Machine-learned estimates follow: all values approximate what the named method would give, and none is a calculation or measurement. Some random noise has been added.

Q: What is the surrogate DFT-HSE06 binding energy Eb (neutral pair from neutral constituents, energy released on pairing) for the Cu–vacancy complex (CuSi–VO) in zircon (ZrSiO4)? A: about 6.4 eV.
We report the surrogate DFT-r2SCAN dopant segregation energy for the Sc/Ge(001) heterointerface hosting an interstitial vanadium atom (remark: an idealized interface) as -1.8 eV.
Note that the surrogate DFT-r2SCAN segregation energy (minimum dopant energy over interface sites minus its energy within the semiconductor) for a single chromium interstitial at the buried interface of ScGa3-covered Si(110) (remark: an idealized interface) is about -1.5 eV.
With the surrogate DFT-r2SCAN functional, the bulk-to-interface transfer energy (dopant energy at the best interface site minus that in the semiconductor) for the Co_i defect at the interface between Ga and SiGe(110) (remark: an idealized interface) works out to -2.58 eV.
Method: surrogate DFT-r2SCAN; property: relaxed adhesion energy (work per area to split the interface, minimized over which surface keeps the impurity); structure: the Pd(111)/RuO2(110) boundary decorated with an amount of manganese equivalent to 1/4 ML (remark: not checked against measurements); value: 1.5 J m⁻².
With the surrogate DFT-HSE06 functional, the association energy for neutral pair from neutral constituents (positive if bound) for the complex formed by a calcium substitutional on boron and a carbon interstitial (Ca<sub>B</sub>–C<sub>i</sub>) in zincblende BAs works out to about 1.6 eV.
Note on P on O's site next to interstitial Zn in MgO (Fm-3m): binding energy (positive if they attract) (between neutral defects) with surrogate DFT-HSE06 is 6.1 eV.
The interfacial work of separation for TiN(001) coated with Ir(001), with a sheet density of 1.0e15 manganese atoms per cm² at the boundary (remark: not checked against measurements), according to surrogate DFT-r2SCAN, is 2.94 J m⁻².
System: Bi(0001) on TiSi(210) with a sheet density of 8.9e14 sulfur atoms per cm² trapped beneath the film (remark: this method has passed no lab check, and failed one on pairs that react); functional: surrogate r2SCAN+rVV10; relaxed separation energy per unit area: 0.52 J m⁻².
